Estimated by a model fitted to DFT

{"formula": "Pm-3m Cu3Au(110) on I-42d CuInSe2(101)", "xc": "ML-estimated r²SCAN+rVV10", "remark": "this method failed a lab check: work of separation", "W_sep [J m-2]": 1.45}
{"formula": "HoAs(100) on a RbPrSe2(10-14) substrate", "xc": "ML-estimated r²SCAN+rVV10", "remark": "this method failed a lab check: work of separation", "W_sep [J m-2]": 0.71}
{"formula": "Pt6Si5(001) on a W5Si3(101) substrate", "xc": "ML-estimated r²SCAN+rVV10", "W_sep [J m-2]": 3.51}
{"formula": "Ag(110) on a GaP(110) substrate", "xc": "ML-estimated r²SCAN+rVV10", "remark": "this method failed a lab check: work of separation", "W_sep [J m-2]": 1.23}
{"formula": "Pbcn Mo2C(101) on Fd-3m Ti2C(111)", "xc": "ML-estimated r²SCAN+rVV10", "W_sep [J m-2]": 4.88}
{"formula": "NbAs(101) on an AcH2(111) substrate", "xc": "ML-estimated r²SCAN+rVV10", "W_sep [J m-2]": 2.1}
{"formula": "Th(100) on a Nb2O5(111) substrate", "xc": "ML-estimated r²SCAN+rVV10", "remark": "this method failed a lab check: work of separation", "W_sep [J m-2]": 2.93}
{"formula": "Bi4Se3(0001) on an Al2TiO5(011) substrate", "xc": "ML-estimated r²SCAN+rVV10", "remark": "this method failed a lab check: work of separation", "W_sep [J m-2]": 0.25}
{"formula": "Li(110) coating on WSi-ended W5Si3(110) (W5Si3 structure)", "xc": "ML-estimated r²SCAN+rVV10", "remark": "this method has passed no lab check, and failed one on pairs that react", "W_sep [J m-2]": 2.36}
{"formula": "Ac(110) on a Ti2O(10-10) substrate", "xc": "ML-estimated r²SCAN+rVV10", "W_sep [J m-2]": 2.47}
{"formula": "Pbcn V2C(010) on Fm-3m Pt(110)", "xc": "ML-estimated r²SCAN+rVV10", "W_sep [J m-2]": 5.45}
{"formula": "CsPbF3(100) on a NaHF2(01-12) substrate", "xc": "ML-estimated r²SCAN+rVV10", "W_sep [J m-2]": 0.33}
{"formula": "TiIr3(110) on a Ti(10-11) substrate", "xc": "ML-estimated r²SCAN+rVV10", "W_sep [J m-2]": 6.75}
{"formula": "Bi(0001) on a LaCuO2(01-12) substrate", "xc": "ML-estimated r²SCAN+rVV10", "remark": "this method failed a lab check: work of separation", "W_sep [J m-2]": 0.45}
{"formula": "Hf5Si3(0001) on an Ir(111) substrate", "xc": "ML-estimated r²SCAN+rVV10", "W_sep [J m-2]": 5.19}
{"formula": "Tm(0001) on a SrMg(100) substrate", "xc": "ML-estimated r²SCAN+rVV10", "W_sep [J m-2]": 1.79}
{"formula": "Fm-3m Rh(111) on I4/mmm VNi3(112)", "xc": "ML-estimated r²SCAN+rVV10", "W_sep [J m-2]": 5.17}
{"formula": "V2AlC(0001) on a Zr5Si3(0001) substrate", "xc": "ML-estimated r²SCAN+rVV10", "W_sep [J m-2]": 4.3}
{"formula": "Bi2Ru2O7(111) on a hexagonal ZnS(0001)A substrate", "xc": "ML-estimated r²SCAN+rVV10", "remark": "this method failed a lab check: work of separation", "W_sep [J m-2]": 1.34}
{"formula": "cubic C(100) on a Sr3P4(110) substrate", "xc": "ML-estimated r²SCAN+rVV10", "W_sep [J m-2]": 2.25}
{"formula": "In(101) on a CuAlSe2(103) substrate", "xc": "ML-estimated r²SCAN+rVV10", "remark": "this method failed a lab check: work of separation", "W_sep [J m-2]": 0.74}
{"formula": "K2Pt(110) on a Mg2Ge(110) substrate", "xc": "ML-estimated r²SCAN+rVV10", "W_sep [J m-2]": 1.03}
{"formula": "rhombohedral LaAlO3(01-12) on a BaMoO4(001) substrate", "xc": "ML-estimated r²SCAN+rVV10", "W_sep [J m-2]": 0.97}
{"formula": "Fm-3m Ac(111) on P63mc CdBr2(0001)", "xc": "ML-estimated r²SCAN+rVV10", "remark": "this method failed a lab check: work of separation", "W_sep [J m-2]": 0.74}
{"formula": "Pt2Si(112) on a MgAl2O4(110) substrate", "xc": "ML-estimated r²SCAN+rVV10", "remark": "this method failed a lab check: work of separation", "W_sep [J m-2]": 1.23}
{"formula": "Ti4O5(001) on a VN(100) substrate", "xc": "ML-estimated r²SCAN+rVV10", "W_sep [J m-2]": 2.8}
{"formula": "V2C(110) on a CoGe(100) substrate", "xc": "ML-estimated r²SCAN+rVV10", "W_sep [J m-2]": 5.28}
{"formula": "trigonal GeO2(01-11) on a CdSnAs2(110) substrate", "xc": "ML-estimated r²SCAN+rVV10", "W_sep [J m-2]": 1.54}
{"formula": "Ti5Se4(100) on a Sr2Sn(101) substrate", "xc": "ML-estimated r²SCAN+rVV10", "remark": "this method failed a lab check: work of separation", "W_sep [J m-2]": 0.88}
{"formula": "Ni(001) coating on TaSi2(11−21) (C40 structure)", "xc": "ML-estimated r²SCAN+rVV10", "remark": "this method has passed no lab check, and failed one on pairs that react", "W_sep [J m-2]": 4.77}